Machine-learning estimates, not calculations

HfO2, Co on interstitial sites with charge +1, polar orthorhombic; estimated r2SCAN; migration barrier: 1.91 eV
4H-SiC, substitutional carbon on the silicon sublattice paired with a Sn_C substitution; ML-predicted HSE06; pair binding energy (C_Si(0) + Sn_C(+1) → C_Si–Sn_C(+1)): 2.18 eV